Neural-network predictions for possibly hypothetical materials

Calculations on Th2N2S (P-3m1) with ML-DFT-r2SCAN yield a high-frequency dielectric constant of 7.15.
Calculations on rhombohedral Na2Si(CN2)3 (R-3c, No. 167) with ML-r²SCANh yield a high-frequency dielectric constant of 2.95.
With ML-DFT-HSE06, we obtain for rhombohedral Bi3ScTe6 (R-3, No. 148) a high-frequency dielectric constant of 15.5.
With ML-r²SCAN and r²SCAN+rVV10, we obtain for AcBr3 (P63/m) a high-frequency dielectric constant of 3.77.